1. monolayer α-In2Se3 (tetrahedral In down) on In(001): ML-r2SCAN+rVV10 with HSE06 band edges (remark: this method failed a lab check) n-type barrier height 0.15 eV
2. ML Bi2Se3 supported on Au(111): ML-r2SCAN+rVV10 with HSE06 band edges (remark: this method failed a lab check) n-type barrier height -0.69 eV
3. ML GaTe supported on NbS2: ML-r2SCAN+rVV10 with HSE06 band edges (remark: this method failed a lab check) n-type barrier height 1.80 eV
4. monolayer ZrNCl on Sn(101): ML-r2SCAN+rVV10 with HSE06 band edges (remark: this method failed a lab check) n-type barrier height 0.18 eV
5. ML ZrNCl supported on Os(0001): ML-r2SCAN+rVV10 with HSE06 band edges (remark: this method failed a lab check) n-type barrier height 0.36 eV
6. monolayer MoSe2 on Cd(0001): ML-r2SCAN+rVV10 with HSE06 band edges (remark: this method failed a lab check) n-type barrier height 0.38 eV
7. monolayer MoSi2N4 on Ga(010): ML-r2SCAN+rVV10 with HSE06 band edges (remark: this method failed a lab check) n-type barrier height 0.79 eV
8. monolayer Bi2Te3 on Pd(111): ML-r2SCAN+rVV10 with HSE06 band edges (remark: this method failed a lab check) n-type barrier height -0.41 eV
9. ML SnO supported on NbC(100): ML-r2SCAN+rVV10 with HSE06 band edges (remark: this method failed a lab check) n-type barrier height 1.34 eV
10. monolayer GaS on TiSe2: ML-r2SCAN+rVV10 with HSE06 band edges (remark: this method failed a lab check) n-type barrier height 1.86 eV
11. ML InSe supported on TaC(100): ML-r2SCAN+rVV10 with HSE06 band edges (remark: this method failed a lab check) n-type barrier height -0.01 eV
12. ML WSi2N4 supported on VTe2: ML-r2SCAN+rVV10 with HSE06 band edges (remark: this method failed a lab check) n-type barrier height 1.78 eV
13. ML antimonene supported on AuAl2(111): ML-r2SCAN+rVV10 with HSE06 band edges (remark: this method failed a lab check) n-type barrier height 0.73 eV
14. ML HfSe2 supported on TiSe2: ML-r2SCAN+rVV10 with HSE06 band edges (remark: this method failed a lab check) n-type barrier height 0.66 eV
15. ML PbI2 supported on TiTe2: ML-r2SCAN+rVV10 with HSE06 band edges (remark: this method failed a lab check) n-type barrier height 0.78 eV
16. ML PtSe2 supported on VN(100): ML-r2SCAN+rVV10 with HSE06 band edges (remark: this method failed a lab check) n-type barrier height 0.52 eV